Machine-learning estimates, not calculations

## Pmc21 InGaN2(100) [wurtzite (11-20)] on P-3m1 CaZn2As2(10-11)
ML-predicted r2SCAN+rVV10 results
work of separation: 1.46 J/m²

## hexagonal CuS(0001) on a tetragonal MgH2(110) substrate
ML-predicted r2SCAN+rVV10 results
remark: this method failed a lab check: work of separation
work of separation: 0.9 J/m²

## rhombohedral Ti2O3(0001) on a SiO2(101) (I-42d) substrate
ML-predicted r2SCAN+rVV10 results
remark: this method failed a lab check: work of separation
work of separation: 2.89 J/m²

## Nb(110)/Ta-terminated tungsten carbide-structured TaN(10−12)
ML-predicted r2SCAN+rVV10 results
remark: this method has passed no lab check, and failed one on pairs that react
work of separation: 4.01 J/m²

## cubic CoSi2(110) on an orthorhombic perovskite NaMgF3(001) substrate
ML-predicted r2SCAN+rVV10 results
remark: this method failed a lab check: work of separation
work of separation: 0.62 J/m²

## cubic Fe3O4(111) on a cubic La(111) substrate
ML-predicted r2SCAN+rVV10 results
work of separation: 2.7 J/m²

## tetragonal Ta4N5(001) on a cubic RbBr(100) substrate
ML-predicted r2SCAN+rVV10 results
remark: this method failed a lab check: work of separation
work of separation: 0.59 J/m²

## Fm-3m Pt(100) on P21/c Ca3WO6(10-1)
ML-predicted r2SCAN+rVV10 results
remark: this method failed a lab check: work of separation
work of separation: 1.62 J/m²

## P6/mmm BaAg5(10-10) on P6/mmm LaGa2(0001)
ML-predicted r2SCAN+rVV10 results
work of separation: 1.91 J/m²

## face-centered cubic Pd(100) on a hexagonal La(0001) substrate
ML-predicted r2SCAN+rVV10 results
work of separation: 4.28 J/m²

## rhombohedral KYS2(0001) on a cubic InP(111)B substrate
ML-predicted r2SCAN+rVV10 results
work of separation: 0.65 J/m²

## R32 Ni3Se2(10-11) on Pnma CoB(110)
ML-predicted r2SCAN+rVV10 results
work of separation: 2.21 J/m²

## orthorhombic BaAg2(121) on a hexagonal WN(0001) substrate
ML-predicted r2SCAN+rVV10 results
work of separation: 2.79 J/m²

## cubic MgSe2(110) on a cubic CdTe(110) substrate
ML-predicted r2SCAN+rVV10 results
work of separation: 0.8 J/m²

## Pm-3m TbZn(110) on Fd-3m ScNi2(100)
ML-predicted r2SCAN+rVV10 results
work of separation: 2.91 J/m²

## P63/mmc Cd(0001) on Im-3m V(100)
ML-predicted r2SCAN+rVV10 results
work of separation: 2.39 J/m²

## hexagonal YSi2(10-11) on a body-centered cubic Ta(110) substrate
ML-predicted r2SCAN+rVV10 results
work of separation: 3.76 J/m²

## cubic TiW(110) [bcc (110)] on a cubic GaP(110) substrate
ML-predicted r2SCAN+rVV10 results
remark: this method failed a lab check: work of separation
work of separation: 2.84 J/m²

## cubic YMg(110) on a rhombohedral NaTmS2(10-14) substrate
ML-predicted r2SCAN+rVV10 results
remark: this method failed a lab check: work of separation
work of separation: 1.45 J/m²

## Al(111)/MoB(112)
ML-predicted r2SCAN+rVV10 results
remark: this method has passed no lab check, and failed one on pairs that react
work of separation: 3.07 J/m²

## Fm-3m Cs2SnCl6(111) on R-3m Sb2Te3(0001)
ML-predicted r2SCAN+rVV10 results
work of separation: 0.22 J/m²

## P21/c La2Si2O7(011) on P21/m HfS3(001)
ML-predicted r2SCAN+rVV10 results
work of separation: 0.34 J/m²

## hexagonal NiSb(0001) on a cubic ZnSe(111)B substrate
ML-predicted r2SCAN+rVV10 results
remark: this method failed a lab check: work of separation
work of separation: 2.23 J/m²

## Pbcn V2C(110) on Pm-3m LaPb3(110)
ML-predicted r2SCAN+rVV10 results
work of separation: 3.2 J/m²

## Pm-3m VTc(100) on I4/mcm Ta2Ni(101)
ML-predicted r2SCAN+rVV10 results
work of separation: 5.69 J/m²

## R32 Ni3S2(21-31) on I4/mmm Bi2O2Te(103)
ML-predicted r2SCAN+rVV10 results
remark: this method failed a lab check: work of separation
work of separation: 0.59 J/m²

## rutile-type IrO2(100) on a cubic Xe(100) substrate
ML-predicted r2SCAN+rVV10 results
remark: this method failed a lab check: work of separation
work of separation: 0.27 J/m²

## orthorhombic Nb3B4(001) on a rhombohedral KNdS2(0001) substrate
ML-predicted r2SCAN+rVV10 results
remark: this method failed a lab check: work of separation
work of separation: 0.44 J/m²

## rhombohedral Ti2O3(0001) on a pyrite-type PdAs2(111) substrate
ML-predicted r2SCAN+rVV10 results
work of separation: 2.24 J/m²

## delafossite PtCoO2(11-20) on a body-centered cubic Na(110) substrate
ML-predicted r2SCAN+rVV10 results
work of separation: 1.65 J/m²

## MgCu2-type YNi2(111) on a cubic SrMg(111) substrate
ML-predicted r2SCAN+rVV10 results
work of separation: 2.32 J/m²

## tetragonal Cu2ZnSiTe4(001) on an orthorhombic BiInO3(110) substrate
ML-predicted r2SCAN+rVV10 results
work of separation: 0.67 J/m²